Estimates, from a fitted model

Columns: ML-estimated E_g [eV]; ML-estimated static dielectric constant; ML-estimated melting point [kelvin]; ML-estimated linear thermal expansion coefficient [10⁻⁶/K]; ML-estimated atomic volume [Å³]
Pb10N3Cl3O13 = 3.09 19 871 23.8 18.80
Gd<sub>3</sub>NiGaS<sub>6.98</sub>Se<sub>0.02</sub> = 1.98 16 1620 10.6 20.6
B<sub>11.7</sub>C<sub>1.3</sub>N<sub>2</sub> = 2.72 7.6 2309 5.7 7.18
Cs<sub>6</sub>AsSe<sub>5</sub>Cl = 2.17 7.1 880 32.5 40.5
K<sub>2</sub>CoGe<sub>3</sub>Se<sub>8</sub> = 1.84 10 889 18.1 27.6
Mn<sub>0.2</sub>Zn<sub>0.8</sub>GeN<sub>2</sub> = 2.83 11 1609 3.9 11.92
AgGaSeTe = 1.44 11 1044 7.7 26.8
Ag<sub>2</sub>In<sub>2</sub>GeO<sub>6</sub> = 2.49 11 1373 7.8 13.66
KNdTiO<sub>4</sub> = 3.94 29 1832 11.9 13.97
antimony sulfochloride (SbSCl) = 2.27 49 638 22.7 25.1
Cd<sub>3</sub>Te<sub>1.96</sub>Pt<sub>0.04</sub>Cl<sub>2</sub> = 2.55 13 916 20.6 28.9
Na<sub>5</sub>PS<sub>4</sub>Cl<sub>2</sub> = 3.62 8 871 33.2 22.5
Al<sub>0.4</sub>Ga<sub>1.6</sub>S<sub>3</sub> = 3.31 9 1347 9.3 21.5
Rb<sub>2</sub>SrSe<sub>2</sub>S<sub>0.05</sub>O<sub>7.95</sub> = 5.02 9 1092 27.2 16.66
Ca<sub>2</sub>MnPb<sub>2</sub>O<sub>8</sub> = 1.88 20 1519 10.7 12.66
monoclinic Mn<sub>2</sub>NiO<sub>3</sub> (Cm) = 3.19 17 1846 11.8 10.43
GaSb<sub>0.56</sub>As<sub>0.44</sub> = 0.76 15 1110 6.5 25.6
KYSe2 = 3.27 11 1719 16.5 28.6
BaPdSeF = 1.41 13 1355 17.2 21.2
CsCo<sub>0.9</sub>Be<sub>0.1</sub>O<sub>2</sub> = 1.40 10 1308 16.7 18.48
Na2C1.9Al0.1O4 = 4.17 5.7 850 25.6 12.12
PbI<sub>1.97</sub>Br<sub>0.03</sub> = 2.50 20 679 29.4 41.7
Gd<sub>2</sub>Mg<sub>0.99</sub>Cu<sub>0.01</sub>O<sub>4</sub> = 5.26 20 2340 10.9 12.97
Ba<sub>3</sub>Sb<sub>4</sub>S<sub>9</sub> = 2.02 27 1074 16.6 27.6
Ca<sub>0.8</sub>La<sub>0.2</sub>O = 4.41 14 2612 13.3 14.64
Li<sub>3</sub>Zn(NO<sub>2</sub>)<sub>5</sub> = 3.09 6.1 557 27.8 11.29
Cs3Bi0.5Sb1.5Br9 = 2.42 13 942 34.6 38.2
Cu<sub>2</sub>CoSiO<sub>4</sub> = 2.90 8 1316 8.2 11.35
K<sub>3</sub>Nb<sub>2</sub>BSe<sub>11</sub> = 1.64 11 914 27.5 27.3
RbCaYMnTe<sub>4</sub> = 1.65 12 1386 17.4 34.9
Cu0.99Mg0.01F2 = 3.85 5.4 1050 12.9 11.50
CsPbI<sub>0.7</sub>Br<sub>2.3</sub> = 2.25 20 791 31.9 40.3